Machine-learning estimates, not calculations

ML-r²SCAN+rVV10 run on Pm-3m ThRh3(111) on P-6m2 GaSe(0001) (remark: this method failed a lab check: work of separation) finished: work of separation = 1.12 J/m²